Estimated by a model fitted to DFT

Q: What does ML-estimated r2SCAN+rVV10 give for the cubic Ni3Ge(110)/trigonal ZrTe2(0001) interface?
A: The separation work is 1.81 J m⁻².

Task: estimate the ML-estimated r2SCAN+rVV10 result for the NaTl-type LiGa(111)/trigonal TiSe2(0001) interface.
Answer: separation work 0.9 J m⁻²

Q: What does ML-estimated r2SCAN+rVV10 give for the Td-WTe2(001)/hexagonal Hf(10-10) interface?
A: The separation work is 1.55 J m⁻².

Task: estimate the ML-estimated r2SCAN+rVV10 result for I4/mcm CuAl2(110) on Fddd RuAl2(101) (remark: this method failed a lab check: work of separation).
Answer: separation work 2.88 J m⁻²

Q: What does ML-estimated r2SCAN+rVV10 give for Fm-3m Mg2Si(111) on P63/mmc BN(0001)?
A: The separation work is 0.37 J m⁻².

Task: estimate the ML-estimated r2SCAN+rVV10 result for the orthorhombic Zn2SnO4(100) [spinel (110)]/monoclinic BaBiO3(10-1) interface.
Answer: separation work 1.99 J m⁻²

Task: estimate the ML-estimated r2SCAN+rVV10 result for the hexagonal Ru(10-10)/CrB-type TaB(001) interface.
Answer: separation work 6.44 J m⁻²

Task: estimate the ML-estimated r2SCAN+rVV10 result for the monoclinic Pt3Si(11-1)/tetragonal MgF2(101) interface (remark: this method failed a lab check: work of separation).
Answer: separation work 0.61 J m⁻²

Task: estimate the ML-estimated r2SCAN+rVV10 result for the TiSi2(001) (Fddd)/hexagonal LaSeF(0001) interface (remark: this method failed a lab check: work of separation).
Answer: separation work 1.28 J m⁻²

Task: estimate the ML-estimated r2SCAN+rVV10 result for Fm-3m Pd(111) on Pca21 HfO2(100) (remark: this method failed a lab check: work of separation).
Answer: separation work 1.41 J m⁻²

Task: estimate the ML-estimated r2SCAN+rVV10 result for the monoclinic TaAs2(20-1)/bcc Cr(110) interface.
Answer: separation work 3.24 J m⁻²

Task: estimate the ML-estimated r2SCAN+rVV10 result for the WC-type MoP(0001)/cubic GaN(111)A interface (remark: this method failed a lab check: work of separation).
Answer: separation work 4.77 J m⁻²